Rough figures, taken from calculations and perturbed at random

Task: estimate the approximate HSE06 result for a complex of Y incorporated on the Hf sublattice and Sr incorporated on the Hf sublattice (Y_{Hf}–Sr_{Hf}) in HfO2 (Pca2_1, orthorhombic).
Answer: ε(1−/0) − E_v 0.71 eV